Estimates, from a fitted model

For each compound: ML-estimated formation enthalpy [eV/atom]; ML-estimated volume per atom [Å³/atom]
Bi₂Te₁.₆₆S₁.₃₄ is -0.24 30
LiCu₃S₂ is -0.58 14.9
NaGa is -0.17 22
V2AlFe (P63/mmc) is -0.26 13.3
tetragonal Rb₃ZnH₅ (I4/mcm) is -0.30 21
EuSeBr is -2.03 28
YbGa₃ is -0.47 19.1
CeCl₄O₁₂ is -0.59 15.1
FeNa₂F₅ is -2.81 12.9
V₄N is -0.54 11.9
rhombohedral MgCrO₂ (R3̄m) is -2.52 10.2
AlSF is -2.37 15.6
AuS is -0.04 21
AlCrSe₃ is -0.88 23
KAgS is -0.79 24
Ga₂Ni is -0.34 14.8
Mg₃Ge₉N₁₄ is -0.47 12.2
Sn₁.₁₇Ge₀.₈₃O₄ is -1.98 10.8
TlCl₃ is -0.82 29
Cu₃O₄ is -0.58 10.5
Ba4SrIr2F18 is -3.19 15.3
Ba₁₂Ce is -0.01 61
Zn₂Se₃O₈ is -1.21 13.9
TiZnMoO₆ is -2.36 11.8
SeF₄ is -1.68 15.7
SbSe2 is -0.21 27
tetragonal LiPrO₂ (I4₁/amd) is -3.08 13.3
SCr2 is -0.50 13.3
CoNbO is -1.37 11.8
BaMnSrS₄ is -1.71 25
Al₃SbSe₃ is -0.83 26